# Neural-network predictions for real and hypothetical materials (not first-principles results)

When orthorhombic AsBe3Ra5 in Cmmm, No. 65 is calculated with ML-r2SCAN+D4, the Young's modulus is 20.8 GPa.
When orthorhombic AlB4Cr in Immm, No. 71 is calculated with ML-r2SCAN meta-GGA, the Young's modulus is 427 GPa.
When rhombohedral Ag2Bi5La2SbY12 in R3m, No. 160 is calculated with ML-r2SCAN meta-GGA, the Young's modulus is 78 GPa.
We ran ML-r2SCAN+rVV10 on rhombohedral BeHN2OTa in R3m, No. 160 and found that its Young's modulus is 202 GPa.
We ran ML-r2SCAN meta-GGA on tetragonal Ni3SrZn4 in P4/mmm, No. 123 and found that its Young's modulus is 77 GPa.
We ran ML-r2SCAN+rVV10 on cubic Cd2NZr4 in Fd-3m, No. 227 and found that its Young's modulus is 133 GPa.
When K2Ni2PbN6O14 in Fm-3 is calculated with ML-r2SCAN+U, the Young's modulus is 64 GPa.
When rhombohedral Pt3S8Zr in R-3m, No. 166 is calculated with ML-r2SCAN+rVV10, the Young's modulus is 57 GPa.
We ran ML-r2SCAN meta-GGA on LaCu2P12 in C2/c and found that its Young's modulus is 115 GPa.
We ran ML-r2SCAN meta-GGA on Sc6NiRh5 in Immm and found that its Young's modulus is 131 GPa.
We ran ML-r2SCAN meta-GGA on orthorhombic CuPu4V in Pmmm, No. 47 and found that its Young's modulus is 85 GPa.
When NbP3O10 in Pc is calculated with ML-r2SCAN+U, the Young's modulus is 76 GPa.